Estimates for ideal, clean interfaces

Li(110) on Ta2C(01−11) (anti-CdI2 structure) was studied in ML-predicted r²SCAN+rVV10 (remark: this method has passed no lab check, and failed one on pairs that react), where its separation work equals 2.1 J m⁻².
a film of Pnma Ru$_{2}$Si(100) on R$\bar{3}$m Ti$_{5}$Al$_{2}$C$_{3}$(0001) was studied in ML-predicted r²SCAN+rVV10, where its ideal work of separation (W$_{sep}$) equals 5.1 J m⁻².
Within ML-predicted r²SCAN+rVV10, a film of Pm$\bar{3}$m TiRe(100) on I4/mmm K$_{2}$UO$_{4}$(001) (remark: this method failed a lab check: work of separation) is found to have an ideal work of separation (W$_{sep}$) of 1.2 J m⁻².
Within ML-predicted r²SCAN+rVV10, a film of P$\bar{3}$m1 PtS$_{2}$(0001) on Fm$\bar{3}$m SnF$_{3}$(111) is found to have an ideal work of separation (W$_{sep}$) of 0.2 J m⁻².
Within ML-predicted r²SCAN+rVV10, rhombohedral LiCoO₂(0001) covered by hexagonal Mg(10-11) (remark: this method failed a lab check: work of separation) is found to have an ideal work of separation (W$_{sep}$) of 0.4 J m⁻².
a film of Fm$\bar{3}$m TbTe(100) on I4/mmm Ba$_{2}$ZnN$_{2}$(101) was studied in ML-predicted r²SCAN+rVV10 (remark: this method failed a lab check: work of separation), where its ideal work of separation (W$_{sep}$) equals 0.8 J m⁻².
a film of C2/m TiO(20$\bar{1}$) on Pm$\bar{3}$m MgAg(111) was studied in ML-predicted r²SCAN+rVV10, where its ideal work of separation (W$_{sep}$) equals 1.6 J m⁻².
Within ML-predicted r²SCAN+rVV10, a W(110)/B-terminated aluminium diboride-type AlB$_{2}$(0001) stack (remark: this method has passed no lab check, and failed one on pairs that react) is found to have a separation work of 5.1 J m⁻².
Within ML-predicted r²SCAN+rVV10, a film of I4$_{1}$md NbAs(001) on P2$_{1}$/c ZnAs$_{2}$(100) (remark: this method failed a lab check: work of separation) is found to have an ideal work of separation (W$_{sep}$) of 2 J m⁻².
Within ML-predicted r²SCAN+rVV10, a film of Fm$\bar{3}$m Pt(111) on Fm$\bar{3}$m YH$_{2}$(110) is found to have an ideal work of separation (W$_{sep}$) of 3.1 J m⁻².
Within ML-predicted r²SCAN+rVV10, a film of Fm$\bar{3}$m TaN(100) on Pm$\bar{3}$m TmMg(110) is found to have an ideal work of separation (W$_{sep}$) of 2.8 J m⁻².
a film of Fm$\bar{3}$m Pt(110) on P6/mmm LaCu$_{2}$(10$\bar{1}$1) was studied in ML-predicted r²SCAN+rVV10, where its ideal work of separation (W$_{sep}$) equals 4.4 J m⁻².